Surrogate-model predictions

Calculations on a Ni(111)/Li2SiO3(100) stack with estimated r²SCAN+rVV10 (remark: this method failed a lab check: a work of adhesion's change between two substrates) yield a work of separation of 0.6 J/m². Calculations on the CrB-type TaB(010)/rhombohedral Bi2Te2Se(0001) interface with estimated r²SCAN+rVV10 (remark: this method failed a lab check: work of separation) yield a work of separation of 2.1 J/m². With estimated r²SCAN+rVV10, we obtain for the β-DyH2(110)/B1 KF(100) interface (remark: this method failed a lab check: work of separation) a work of separation of 0.4 J/m². With estimated r²SCAN+rVV10, we obtain for the cubic YPt3(100)/tetragonal BiOF(001) interface (remark: this method failed a lab check: work of separation) a work of separation of 1.1 J/m². With estimated r²SCAN+rVV10, we obtain for the orthorhombic PdSi(011)/hexagonal close-packed Lu(10-10) interface a work of separation of 4.1 J/m². With estimated r²SCAN+rVV10, we obtain for the rhombohedral Pd20Te7(11-20)/monoclinic TiO(001) interface a work of separation of 2.4 J/m². Calculations on the orthorhombic CaCl2(010)/hexagonal InN(11-20) interface with estimated r²SCAN+rVV10 yield a work of separation of 0.8 J/m². With estimated r²SCAN+rVV10, we obtain for the tetragonal Co2B(101)/hexagonal Zn(10-10) interface a work of separation of 3.1 J/m². With estimated r²SCAN+rVV10, we obtain for C2/m NbSb2(001) on I-43d Sc4C3(110) (remark: this method failed a lab check: work of separation) a work of separation of 2.5 J/m². With estimated r²SCAN+rVV10, we obtain for P6322 Ni3N(10-11) on Cmcm HfSi2(001) a work of separation of 4.5 J/m². With estimated r²SCAN+rVV10, we obtain for the hexagonal Ru(10-11)/cubic KCl(110) interface (remark: this method failed a lab check: work of separation) a work of separation of 0.6 J/m². Calculations on the cubic Ir(110)/cubic Si(110) interface with estimated r²SCAN+rVV10 (remark: this method failed a lab check: work of separation) yield a work of separation of 5.2 J/m². Calculations on I41/amd Sn(110) on P4mm BaTiO3(210) with estimated r²SCAN+rVV10 (remark: this method failed a lab check: work of separation) yield a work of separation of 0.9 J/m². Calculations on Pnnm CuSe2(101) on Imma Zn2SnO4(001) [spinel (100)] with estimated r²SCAN+rVV10 (remark: this method failed a lab check: work of separation) yield a work of separation of 0.8 J/m². Calculations on the monoclinic BiVO4(010)/zinc-blende BN(100) interface with estimated r²SCAN+rVV10 yield a work of separation of 2.7 J/m². With estimated r²SCAN+rVV10, we obtain for the orthorhombic SrCO3(100)/tetragonal BaTiO3(100) interface a work of separation of 0.9 J/m². With estimated r²SCAN+rVV10, we obtain for Imm2 Cu2GeTe3(101) on Pm-3m TiRe(111) a work of separation of 3.5 J/m². With estimated r²SCAN+rVV10, we obtain for the cubic Sc3InN(111)/hexagonal InN(11-20) interface (remark: this method failed a lab check: work of separation) a work of separation of 3.3 J/m². Calculations on the rhombohedral NiS(02-21)/trigonal Co2AlSi2(11-20) interface with estimated r²SCAN+rVV10 yield a work of separation of 2.1 J/m². With estimated r²SCAN+rVV10, we obtain for the hexagonal Pt2Si3(0001)/Mn5Si3-type Ti5Si3(0001) interface a work of separation of 3.8 J/m². Calculations on the hexagonal Nb2GaC(0001)/tetragonal Pt3Ge(211) interface with estimated r²SCAN+rVV10 yield a work of separation of 5.1 J/m². Calculations on the tetragonal ZnF2(100)/calcium ferrite-type SrIn2O4(001) interface with estimated r²SCAN+rVV10 yield a work of separation of 1.9 J/m². With estimated r²SCAN+rVV10, we obtain for P212121 BeO2H2(001) on F-43m SiC(110) a work of separation of 2.9 J/m². With estimated r²SCAN+rVV10, we obtain for a Pb(001)/HfSi(111) stack (remark: this method has passed no lab check, and failed one on pairs that react) a work of separation of 1.4 J/m². Calculations on Im-3m W(100) on Fm-3m CoSi2(110) with estimated r²SCAN+rVV10 yield a work of separation of 4.9 J/m². Calculations on the hexagonal Ta4AlC3(0001)/orthorhombic RuGa2(001) interface with estimated r²SCAN+rVV10 (remark: this method failed a lab check: work of separation) yield a work of separation of 4.4 J/m². Calculations on the oP10-CrB4(101)/cubic YB12(100) interface with estimated r²SCAN+rVV10 yield a work of separation of 4.1 J/m². With estimated r²SCAN+rVV10, we obtain for the monoclinic InTaO4(010)/hexagonal K3Sb(0001) interface a work of separation of 0.9 J/m². With estimated r²SCAN+rVV10, we obtain for P6222 NbGe2(0001) on Fm-3m MgS(100) (remark: this method failed a lab check: work of separation) a work of separation of 0.7 J/m². With estimated r²SCAN+rVV10, we obtain for Pnma AlO2H(100) on Pnma MgB4(001) a work of separation of 0.9 J/m². With estimated r²SCAN+rVV10, we obtain for I4/mmm Y2BiO2(001) on I-4 Zr3Te(110) a work of separation of 3.3 J/m². Calculations on the body-centered cubic W(110)/W5Si3-type V5Si3(100) interface with estimated r²SCAN+rVV10 yield a work of separation of 5 J/m².